ML estimates (not first-principles results).

Task: estimate the ML-DFT-r2SCAN result for a (0001) slab of calcium platinum iridium oxide (CaPtIrO6) [#163].
Answer: E_vac − E_VBM 5.52 eV

Q: What does ML-DFT-r2SCAN give for Na2Li(NH2)3 [P42/m]?
A: The low-frequency dielectric constant is 9.1.